{"compound": "Cs2YAsSe4", "space_group": "P2_1/c, no. 14", "system": "(120) facet", "method": "ML-r2SCAN meta-GGA", "γ_surf [J/m²]": 0.2}
{"compound": "TiS2", "space_group": "C2/m, no. 12", "system": "(110) facet, from the bulk band edges", "method": "ML-r2SCAN meta-GGA", "ionization energy [eV]": 6.1}
{"compound": "CoSi2 (110) contact to 1L-WSi2N4", "method": "ML-r2SCAN+rVV10 with HSE06 band edges", "remark": "this method failed a lab check", "ΦBn [eV]": 1.8}
{"compound": "non-crystalline Zr39.7Ca2.1O11.6N46.6", "method": "ML-r2SCAN+rVV10", "remark": "a learned potential made the glass", "Young's modulus (Y) [GPa]": 150}
{"compound": "Y2Co2Se5", "space_group": "Cm, no. 8", "method": "ML-r2SCAN+rVV10", "mh* [mₑ]": 1.6}
{"compound": "non-crystalline Zr12.3Hf10.7Ti10.3O66.7", "method": "ML-r2SCAN+rVV10", "remark": "a learned potential made the glass", "ρ [g/cc]": 6.4}
{"compound": "FePt", "space_group": "P4/mmm, no. 123", "system": "(101) facet", "method": "ML-RPBE", "*CO adsorption energy ΔE from RPBE [eV]": -1.1}
{"compound": "β-Ga2O3 (010)/HfNi2Ga interface", "method": "ML-r2SCAN with HSE06 band edges", "remark": "this method failed a lab check", "ΦBn [eV]": 0.2}
{"compound": "V4Cr5P4S2", "space_group": "C2", "method": "ML-r2SCAN meta-GGA", "average linear thermal expansion coefficient at 300 K [×10⁻⁶ K⁻¹]": 11}
{"compound": "tetragonal LiBO2", "system": "N_O defect", "method": "ML-HSE06 hybrid DFT", "remark": "further charges may be stable", "acceptor level (-/0) above Ev [eV]": 3.4}
{"compound": "non-crystalline GaCNH (atomic ratio Ga:C:N:H = 44:12:37:7, ρ = 2.392 g/cm³)", "method": "ML-r2SCAN meta-GGA", "remark": "a learned potential made the glass", "low-frequency dielectric constant": 11}
{"compound": "Ca4Ta6BiBr19", "space_group": "Cc, no. 9", "method": "ML-r2SCAN+rVV10", "average electron effective mass [mₑ]": 7}